Machine-learning estimates for known or invented materials (not calculations):

| Crystal | Space group | System | Method | Remark | Result |
|---|---|---|---|---|---|
| AgCsTe | P63/mmc | Sm substitutional on Ag, growth conditions giving the lowest defect formation energy | ML-r²SCAN+rVV10 with HSE06 band edges | further charges may be stable | formation energy with Fermi level in mid gap 2.57 eV |
| thallium tetrafluoroaluminate (TlAlF4) | P4/mmm | native F interstitial, growth conditions giving the lowest defect formation energy | ML-r²SCAN with HSE06 band edges | further charges may be stable | formation energy with Fermi level in mid gap 0.64 eV |
| SnCdAg2Se2S2 | C2 | N substitutional on S | an ML model of the study of a defect (r²SCAN+rVV10, against HSE06's band edges) | further charges may be stable | defect's formation energy in mid-gap, under the growth that favours it 3.61 eV |
| indium(II) sulfide (InS) | R3m | N substitutional on S, growth conditions giving the lowest defect formation energy | ML-r²SCAN+rVV10 with HSE06 band edges | further charges may be stable | formation energy with Fermi level in mid gap 2.39 eV |
| C7H7MnN7O | Cc | native N interstitial, growth conditions giving the lowest defect formation energy | ML-r²SCAN with HSE06 band edges | further charges may be stable | formation energy with Fermi level in mid gap 2.48 eV |
| NaCsTe | P-1 | Na-on-Cs antisite defect, growth conditions giving the lowest defect formation energy | ML-r²SCAN+rVV10 with HSE06 band edges | further charges may be stable | formation energy with Fermi level in mid gap 0.39 eV |
| HgN2O6 | P42/nmc | N-on-Hg antisite defect, growth conditions giving the lowest defect formation energy | ML-r²SCAN with HSE06 band edges | further charges may be stable | formation energy with Fermi level in mid gap 2.93 eV |
| CdAg2SiSe3S | Cm | Al substitutional on Si | an ML model of the study of a defect (r²SCAN+rVV10, against HSE06's band edges) | further charges may be stable | defect's formation energy in mid-gap, under the growth that favours it 0.17 eV |
| YDS (Y2Si2O7) | C2/m | Br substitutional on O, growth conditions giving the lowest defect formation energy | ML-r²SCAN with HSE06 band edges | further charges may be stable | formation energy with Fermi level in mid gap 1.64 eV |
| zirconium orthosilicate (ZrSiO4) | I41/a | S substitutional on O, growth conditions giving the lowest defect formation energy | ML-r²SCAN with HSE06 band edges | further charges may be stable | formation energy with Fermi level in mid gap 2.68 eV |
| Sr2CdO3 | Immm | vacant Cd site, growth conditions giving the lowest defect formation energy | ML-r²SCAN with HSE06 band edges | further charges may be stable | formation energy with Fermi level in mid gap 1.39 eV |
| Bi2OSe2 | P4/nmm | Sm substitutional on Bi | an ML model of the study of a defect (r²SCAN+rVV10, against HSE06's band edges) | further charges may be stable | defect's formation energy in mid-gap, under the growth that favours it 0.54 eV |
| C7H6N2O3 | P21/c | interstitial C, in the growth that favours it most | ML-r²SCAN with HSE06 band edges | further charges may be stable | formation energy with Fermi level in mid gap 2.76 eV |
| SrZnAs2O7 | P21/c | Ho on Zn's site | an ML model of the study of a defect (r²SCAN, against HSE06's band edges) | further charges may be stable | defect's formation energy in mid-gap, under the growth that favours it 0.49 eV |
| AlSiP | P3m1 | H in an interstitial position, growth conditions giving the lowest defect formation energy | ML-r²SCAN with HSE06 band edges | further charges may be stable | formation energy with Fermi level in mid gap 1.67 eV |
| GeAs2S4 | R-3m | interstitial C | an ML model of the study of a defect (r²SCAN+rVV10, against HSE06's band edges) | further charges may be stable | defect's formation energy in mid-gap, under the growth that favours it 1.94 eV |
| TlAgTe | Pnma | N on Te's site, in the growth that favours it most | ML-r²SCAN+rVV10 with HSE06 band edges | further charges may be stable | formation energy with Fermi level in mid gap 3.88 eV |
| CdCu2GeTeS3 | Cm | Pd substitutional on Cd, growth conditions giving the lowest defect formation energy | ML-r²SCAN+rVV10 with HSE06 band edges | further charges may be stable | formation energy with Fermi level in mid gap 1.01 eV |
| SrLi4Sb2 | R-3m | La substitutional on Sr, growth conditions giving the lowest defect formation energy | ML-r²SCAN with HSE06 band edges | further charges may be stable | formation energy with Fermi level in mid gap -0.19 eV |
| ordered Hf0.5Ti0.5O2 | P-1 | Ni in an interstitial position | an ML model of the study of a defect (r²SCAN, against HSE06's band edges, with one trapped carrier's self-interaction removed) | further charges may be stable | defect's formation energy in mid-gap, under the growth that favours it 0.86 eV |
| BaAg6Te4 | Cm | La on Ba's site, in the growth that favours it most | ML-r²SCAN with HSE06 band edges | further charges may be stable | formation energy with Fermi level in mid gap 0.62 eV |
| Ca2SnO4 | Pnma | interstitial H | an ML model of the study of a defect (r²SCAN, against HSE06's band edges) | further charges may be stable | defect's formation energy in mid-gap, under the growth that favours it 0.13 eV |
| distrontium stannate (Sr2SnO4) | P42/ncm | Mg in an interstitial position | an ML model of the study of a defect (r²SCAN, against HSE06's band edges) | further charges may be stable | defect's formation energy in mid-gap, under the growth that favours it 1.51 eV |
| barium zirconium trisulfide (BaZrS3) | Pnma | I substitutional on S, growth conditions giving the lowest defect formation energy | ML-r²SCAN+rVV10 with HSE06 band edges | further charges may be stable | formation energy with Fermi level in mid gap 0.24 eV |